formula	method	remark	electron barrier [eV]
ZrSiTe contact to monolayer PdSe2	ML-r²SCAN+rVV10 with HSE06 band edges	this method failed a lab check	1.24
PdBi2 contact to monolayer WS2	ML-r²SCAN+rVV10 with HSE06 band edges	this method failed a lab check	0.34
Ir(100) contact to monolayer SnSe2	ML-r²SCAN+rVV10 with HSE06 band edges	this method failed a lab check	0.27
monolayer PtTe2 on Cd(10-10)	ML-r²SCAN+rVV10 with HSE06 band edges	this method failed a lab check	0.66
Pd(111) contact to monolayer BiOCl	ML-r²SCAN+rVV10 with HSE06 band edges	this method failed a lab check	0.07
Y(0001) contact to monolayer MoS2	ML-r²SCAN+rVV10 with HSE06 band edges	this method failed a lab check	0.53
Mo(111) contact to monolayer InSe	ML-r²SCAN+rVV10 with HSE06 band edges	this method failed a lab check	1.00
NbC(100) contact to monolayer antimonene	ML-r²SCAN+rVV10 with HSE06 band edges	this method failed a lab check	0.43